These calculated values have been blurred a little, so none is exact.

Our approximate r²SCAN estimate of the ΔE relative to the closest pair (lowest found, q = +2, d = 4.36 Å) for O on C's site next to a vacancy of C in 3C-SiC (F-43m) is about 1.31 eV.
The approximate r²SCAN data give the ΔE relative to the closest pair (lowest found, q = 0, d = 4.08 Å) for N on O's site next to P on Ge's site in alpha-quartz GeO2 (P3121) as 0.6 eV.
According to approximate r²SCAN, the ΔE relative to the closest pair (lowest found, q = -1, d = 4.01 Å) for Ga on Ge's site next to Sn on Ge's site in diamond-cubic Ge (Fd-3m) equals -0.16 eV.
Our approximate r²SCAN estimate of the ΔE relative to the closest pair (lowest found, q = 0, d = 4.21 Å) for a Si–N defect pair (Si<sub>Al</sub>–N<sub>O</sub>) in theta-Al<sub>2</sub>O<sub>3</sub> (No. 12) is about 0.94 eV.
As for F on O's site next to P on Si's site in ZrSiO4 (I41/amd), the ΔE relative to the closest pair (lowest found, q = +2, d = 4.01 Å) with approximate r²SCAN comes out at about -1.1 eV.
